Estimates for ideal, clean interfaces

We ran surrogate r2SCAN+rVV10 on orthorhombic LaAsTe(001) with a tetragonal PaAs₂(001) overlayer (remark: this method failed a lab check: work of separation) and found that its W_sep is 1.03 J/m².

We ran surrogate r2SCAN+rVV10 on cubic Cr₃Si(110) with an orthorhombic TiB(001) overlayer and found that its W_sep is 5.15 J/m².

We ran surrogate r2SCAN+rVV10 on hexagonal Re(10-11) with an orthorhombic Ti₆Ge₅(010) overlayer and found that its W_sep is 4.6 J/m².

We ran surrogate r2SCAN+rVV10 on Ba(110) on VSi-ended V3Si(001) (A15 structure) (remark: this method has passed no lab check, and failed one on pairs that react) and found that its W_sep is 2.02 J/m².